# Values estimated by a neural network for materials that may not exist (not simulated directly)

We ran an ML model of a learned potential on amorphous SiAlYOxNy (Si:Al:Y = 53:29:18, O:N = 64:36) and found that its ρ is 3.30 g/cm3.
We ran an ML model of a learned potential on amorphous Se0.9As0.1 and found that its ρ is 4.10 g/cm3.